Properties predicted by machine learning for known or invented materials (not calculations).

We ran ML-r2SCANh on monoclinic MgBaO2 in C2, monoclinic (remark: without LO-TO splitting) and found that its highest zone-center phonon frequency is 639 cm⁻¹.
When monoclinic GdRhO3 in P2/m, monoclinic is calculated with ML-r2SCAN (remark: without LO-TO splitting), the highest zone-center phonon frequency is 622 cm⁻¹.
When rhombohedral Ni2As2Ir3Pd2O7 in R3m, rhombohedral is calculated with ML-r2SCAN (remark: without LO-TO splitting), the highest zone-center phonon frequency is 672 cm⁻¹.
We ran ML-r2SCAN on triclinic Na4TiTe4 in P-1, triclinic (remark: without LO-TO splitting) and found that its highest zone-center phonon frequency is 289 cm⁻¹.
When NbRuS4 in Pm is calculated with ML-r2SCAN+rVV10 (remark: without LO-TO splitting), the highest zone-center phonon frequency is 425 cm⁻¹.
We ran ML-HSE06+D3 on tetragonal InAl2As3 in I-42d, tetragonal (remark: without LO-TO splitting) and found that its highest zone-center phonon frequency is 380 cm⁻¹.
We ran ML-r2SCAN on Nd4O4S3 in Amm2 (remark: without LO-TO splitting) and found that its highest zone-center phonon frequency is 535 cm⁻¹.
We ran ML-HSEsol on Mg2PdH4 in Pnma (remark: without LO-TO splitting) and found that its highest zone-center phonon frequency is 1907 cm⁻¹.
When tetragonal Na3Mg2SeO4F5 in P4_2/nmc, tetragonal is calculated with ML-r2SCAN (remark: without LO-TO splitting), the highest zone-center phonon frequency is 890 cm⁻¹.
We ran ML-r2SCAN on trigonal BaSnTeO6 in P312, trigonal (remark: without LO-TO splitting) and found that its highest zone-center phonon frequency is 676 cm⁻¹.
We ran ML-r2SCAN on rhombohedral MoSeO6 in R-3, rhombohedral (remark: without LO-TO splitting) and found that its highest zone-center phonon frequency is 941 cm⁻¹.
When NdNiB5O10 in P21/c is calculated with ML-r2SCAN+U (remark: without LO-TO splitting), the highest zone-center phonon frequency is 1377 cm⁻¹.
We ran ML-r2SCAN on orthorhombic BaRa2Mn6O24 in Fddd, orthorhombic (remark: without LO-TO splitting) and found that its highest zone-center phonon frequency is 1021 cm⁻¹.
When orthorhombic Ca2MgO3 in Immm, orthorhombic is calculated with ML-r2SCAN (remark: without LO-TO splitting), the highest zone-center phonon frequency is 491 cm⁻¹.
We ran ML-r2SCAN on monoclinic C6H12N2O8 in P2_1/c, monoclinic (remark: without LO-TO splitting) and found that its highest zone-center phonon frequency is 3503 cm⁻¹.
We ran ML-r2SCAN on orthorhombic Rb3Sb3Mo2S14 in Fddd, orthorhombic (remark: without LO-TO splitting) and found that its highest zone-center phonon frequency is 475 cm⁻¹.
When monoclinic ZnGeF4 in C2/c, monoclinic is calculated with ML-r2SCAN (remark: without LO-TO splitting), the highest zone-center phonon frequency is 513 cm⁻¹.
We ran ML-r2SCAN on rhombohedral Ba3PRhO6 in R-3c, rhombohedral (remark: without LO-TO splitting) and found that its highest zone-center phonon frequency is 771 cm⁻¹.
When antifluorite Na2O is calculated with ML-r2SCANh (remark: without LO-TO splitting), the highest zone-center phonon frequency is 297 cm⁻¹.
We ran ML-r2SCAN+U on orthorhombic SrMoO3 in Pnma, orthorhombic (remark: without LO-TO splitting) and found that its highest zone-center phonon frequency is 741 cm⁻¹.
When Sc2Zr3O9 in Cm is calculated with ML-r2SCANh (remark: without LO-TO splitting), the highest zone-center phonon frequency is 757 cm⁻¹.
We ran ML-r2SCAN on Cs2UTe3PS in P-1 (remark: without LO-TO splitting) and found that its highest zone-center phonon frequency is 471 cm⁻¹.
We ran ML-r2SCAN+rVV10 on Mg3BeGa8Te16 in P-4 (remark: without LO-TO splitting) and found that its highest zone-center phonon frequency is 365 cm⁻¹.
We ran ML-r2SCAN on triclinic Ni5(AsO4)3F in P1, triclinic (remark: without LO-TO splitting) and found that its highest zone-center phonon frequency is 879 cm⁻¹.
We ran ML-r2SCAN on cubic BaBiF7 in Pa-3, cubic (remark: without LO-TO splitting) and found that its highest zone-center phonon frequency is 543 cm⁻¹.
We ran ML-r2SCAN+U on monoclinic K2Ni2TeO6 in C2/m, monoclinic (remark: without LO-TO splitting) and found that its highest zone-center phonon frequency is 627 cm⁻¹.
We ran ML-B3LYP on tetragonal Cd2SiS4 in I-4, tetragonal (remark: without LO-TO splitting) and found that its highest zone-center phonon frequency is 520 cm⁻¹.
We ran ML-r2SCAN+rVV10 on orthorhombic Na2ZnCl4 in Pnma, orthorhombic (remark: without LO-TO splitting) and found that its highest zone-center phonon frequency is 312 cm⁻¹.
When monoclinic Cu2ZnPdTeSe3 in Cm, monoclinic is calculated with ML-r2SCANh (remark: without LO-TO splitting), the highest zone-center phonon frequency is 233 cm⁻¹.
We ran ML-r2SCANh on orthorhombic Ba3MgO4 in Pmmm, orthorhombic (remark: without LO-TO splitting) and found that its highest zone-center phonon frequency is 485 cm⁻¹.
When MgIn2O4 in P4122 is calculated with ML-r2SCAN (remark: without LO-TO splitting), the highest zone-center phonon frequency is 645 cm⁻¹.
We ran ML-r2SCAN on cubic MnCoRhGa in F-43m, cubic (remark: without LO-TO splitting) and found that its highest zone-center phonon frequency is 244 cm⁻¹.